junction between Al₀.₁₂₅Ga₀.₈₇₅As₀.₈₁₂₅P₀.₁₈₇₅ and In₀.₃₁₂₅Ga₀.₆₈₇₅As, coherently strained to (001)-oriented GaAs | ML-HSE06 + spin-orbit coupling (remark: this method failed a lab check) | hole barrier from the first layer into the second -0.26 eV
(100) Ag1 Ge9 Mg28 N31 surface (space group Pca2₁, No. 29) | ML-r2SCAN meta-GGA | surface energy 1.52 J/m²
(110) Au1 Ni1 Ti4 surface (space group P4/mmm, No. 123) | ML-r2SCAN meta-GGA | adsorption energy of CO by r2SCAN -3.58 eV
AgMg(110) bonded to Ta₂O₅(100) | ML-r2SCAN+rVV10 (remark: this method failed a lab check) | work of separation 1.03 J/m²
junction between In₀.₅Ga₀.₅As and InAs, coherently strained to (001)-oriented InP | ML-HSE06 + spin-orbit coupling (remark: this method failed a lab check) | electron barrier from the first layer into the second -0.19 eV
Ba9 La2 S12 (space group C2/m, No. 12) | ML-r2SCAN+rVV10 | mean electron mass 0.55 electron masses
(111) Bi1 Er1 O3 surface (space group C2/c, No. 15), from the bulk band edges | ML-r2SCAN meta-GGA (remark: 4f levels left out) | ionization potential 5.54 eV
Hg2 Mg2 Se3 Te1 (space group R-3, No. 148) | ML-r2SCAN meta-GGA | shear modulus 13.7 GPa
Ba1 S3 Si1 (space group R3, No. 146) | ML-r2SCAN and r2SCAN+rVV10 | electronic permittivity 4.56
Sc2Zr8O19 (space group P-4m2) | ML-r2SCAN+rVV10 (remark: without LO-TO splitting) | top optical phonon 731 cm⁻¹
PtCoO₂(01-12)/Pd₂Ge(10-10) interface | ML-r2SCAN+rVV10 (remark: this method failed a lab check) | work of separation 2.11 J/m²
B1 O3 Tl1 Zn1 (space group P-1, No. 2), interstitial B, at the allowed chemical potentials that minimize its formation energy | ML-r2SCAN with HSE06 band edges (remark: further charges may be stable) | formation energy with Fermi level in mid gap 3.57 eV